Machine-learning estimates for possibly hypothetical materials (not calculations)

amorphous As44Ge19Sb37 was studied in ML-r²SCAN (remark: a learned potential made the glass), where its total dielectric constant (electronic + ionic) equals 27.4.

Within ML-r²SCAN, Ta₀.₅₉Hf₀.₁₆Mg₀.₁₃Nb₀.₁₂O₂.₂₂₅ glass (remark: a learned potential made the glass) is found to have a total dielectric constant (electronic + ionic) of 18.3.

Sb₀.₃₉Se₀.₆₁ glass was studied in ML-r²SCAN (remark: a learned potential made the glass), where its total dielectric constant (electronic + ionic) equals 28.3.

Hf₀.₅₃Lu₀.₃₃Si₀.₀₈La₀.₀₆O₁.₈₀₅ glass was studied in ML-r²SCAN (remark: a learned potential made the glass), where its total dielectric constant (electronic + ionic) equals 16.6.

Ni₀.₃₆Se₀.₂S₀.₄₄ glass was studied in ML-r²SCAN (remark: a learned potential made the glass), where its total dielectric constant (electronic + ionic) equals 13.5.

Within ML-r²SCAN, amorphous Sn44Si37Zr19 oxide (remark: a learned potential made the glass) is found to have a total dielectric constant (electronic + ionic) of 10.8.

Within ML-r²SCAN, Al₀.₅₄Na₀.₂₆P₀.₂O₁.₄₄ glass (remark: a learned potential made the glass) is found to have a total dielectric constant (electronic + ionic) of 6.48.

Within ML-r²SCAN, Ti₀.₂As₀.₃₅Se₀.₄₅ glass (remark: a learned potential made the glass) is found to have a total dielectric constant (electronic + ionic) of 16.7.